FrPS₂ (C2/c, no. 15) by ML-r²SCAN+rVV10 -> formation enthalpy with spin-orbit coupling -0.8 eV atom⁻¹
AuRe₄O₁₀F₁₁ (P2₁/c, no. 14) by ML-r²SCAN + spin-orbit coupling -> CB spin splitting 0 meV
intermetallic La₃Ga₂Sn₄ (C2/m, no. 12) by ML-r²SCAN -> cohesive energy E_c including the spin-orbit interaction 3.9 eV atom⁻¹
calcium manganese arsenide Ca₂MnAs₂ (Ibam, no. 72) by ML-r²SCAN shifted to the HSE06 gap -> 589 nm birefringence 0.3
intermetallic GaTa₂Sn (Cmcm, no. 63) by ML-r²SCAN -> absorptive part ε_2 of the complex permittivity for 633 nm light 21
lithium aluminum selenide LiAlSe₂ (P4̄m2, no. 115) by ML-r²SCAN -> volume per atom 23 Å³ per atom
UGd₃O₆Cl₃ (P6₃/m, no. 176) by ML-HSE06 -> predicted E_g^dir (with SOC) 2.8 eV
CoPd2Te4 (C2/m) by ML-r²SCAN -> imaginary part of the interband dielectric function at 0.75 eV 63
ZnGeAs₂(110) (I4̄2d) on top of NiGe(001) (Pnma) by ML-r²SCAN+rVV10 -> shortest nearest-neighbour distance across the interface 2.3 Å
US₂Br₂ (P1̄, no. 2) by ML-r²SCAN+rVV10 -> maximum integrated spin magnetization within an atomic sphere 2.0 μ_B
NiIrO4 (Pnc2) by ML-r²SCAN -> F_vib including zero-point energy at 50 K 73 meV/atom
intermetallic La₂MgTi₂ (C2/c, no. 15) by ML-r²SCAN -> imaginary part of the interband dielectric function at 2 eV 24
intermetallic CuGaAl₆ (P4/mmm, no. 123) by ML-r²SCAN -> second-order elastic constant C11 141 GPa
lithium manganese iodide Li₂MnI₄ (I4̄2m, no. 121) by ML-r²SCAN+rVV10 shifted to the HSE06 gap -> Abbe number (ν_d) 25
Ba2Ca2La2Cu6O13 (Fmm2) by ML-r²SCAN -> Pugh's ratio B/G 2.2
Sc5Ga4Pt (P4/mmm) by ML-r²SCAN -> longitudinal sound velocity 4.7 km s⁻¹
Ga₂MgSe₂S₂ (R3̄m, no. 166) by ML-r²SCAN+rVV10 -> in-plane (ab) hole effective mass 1.9 m_e
Ga6Te5Se (P-62m) by ML-r²SCAN+rVV10 -> cohesive energy E_c 3.2 eV atom⁻¹
intermetallic Pd₁₂AuTa₃ (P4/mmm, no. 123) by ML-r²SCAN -> N(E_F) 0.19 per eV per atom
amorphous Si86Co14 oxynitride with 44% N by ML-r²SCAN with HSE06's shift (remark: a learned potential made the glass; this method failed a lab check) -> n at 633 nm 1.79
NbTlOCl₄ (C2, no. 5) by ML-r²SCAN+rVV10 and r²SCAN -> abs(d_h) 13.6 pC/N
intermetallic Sr₃YGa₈ (R3m, no. 160) by ML-r²SCAN -> ρ_0 × λ 15 ×10⁻¹⁶ Ω m²
Au₁₂Cu₆Zn₅Th₅Y₁₁ (Pmmm, no. 47) by ML-r²SCAN -> N(E_F) 0.65 per eV per atom
intermetallic HfFeCu (Cmcm, no. 63) by ML-r²SCAN -> reflectance at 633 nm 56 %
Ba₃As₂CeO₉ (P3̄m1, no. 164) by ML-r²SCAN -> N(E_F) 0.11 per eV per atom
vanadium iridium oxide V₃IrO₉ (Cc, no. 9) by ML-r²SCAN -> conduction-band effective mass along c 1.5 m_e
Nb₂Rb₄SeS₇ (Cmc2₁, no. 36) by ML-r²SCAN -> formation enthalpy with spin-orbit coupling -1.3 eV atom⁻¹
vanadium silicide V₄Si (C2/c, no. 15) by ML-r²SCAN -> net spin moment 0.00 μB/atom
Ga₁₇La₆Ca₆LuO₆S₃₆ (P1, no. 1) by ML-HSE06 -> ρ_calc 3.8 g/cc
GaCu₂BiSr₂O₇ (Ima2, no. 46) by ML-r²SCAN -> magnon bandwidth W 434 meV
intermetallic ScNiRhAu (Pmmm, no. 47) by ML-r²SCAN -> transport spin polarization -10 %
lithium beryllium indium chloride LiBeInCl₄ (P2₁/m, no. 11) by ML-r²SCAN+rVV10 -> energy distance from the lowest conduction band to the next 0.2 eV